At the ML-DFT (r2SCAN) level, Sr$_6$Os$_2$ON$_6$ in R$\bar{3}$ shows a Drude plasma frequency of 0.60 eV.
At the ML-DFT (r2SCAN) level, La$_3$Pt$_3$Ga$_8$ in C2/m shows a Drude plasma frequency of 3.03 eV.
At the ML-r²SCAN+rVV10 level, Tl$_2$NiMnS$_4$ in Fddd shows a Drude plasma frequency of 1.38 eV.
At the ML-DFT (r2SCAN) level, Zr$_3$NiSc$_2$InGa$_2$ in Amm2 shows a Drude plasma frequency of 2.53 eV.
According to ML-DFT (r2SCAN), Sc3RuF3 in Pbcn has a Drude plasma frequency of 1.37 eV.
At the ML-DFT (r2SCAN) level, BaPtRh$_2$ in R3m shows a Drude plasma frequency of 3.65 eV.
At the ML-DFT (r2SCAN) level, Zr$_2$Rh$_3$Sn$_2$ in R3m shows a Drude plasma frequency of 1.99 eV.
At the ML-DFT (r2SCAN) level, AlFe$_9$Cu$_3$SnPd$_{38}$ in Pnma shows a Drude plasma frequency of 3.62 eV.
According to ML-DFT (r2SCAN), TaMnGa in Imma has a Drude plasma frequency of 2.18 eV.
At the ML-DFT (r2SCAN) level, Sr$_2$Au$_7$Ni$_2$ in C2/m shows a Drude plasma frequency of 3.45 eV.
According to ML-DFT (r2SCAN), TiPtZn in Cmcm has a Drude plasma frequency of 3.60 eV.
According to ML-r²SCAN, from the Fermi surface, Hf$_3$TiRu$_2$ in Ama2 has a directionally averaged Drude plasma energy of 3.24 eV.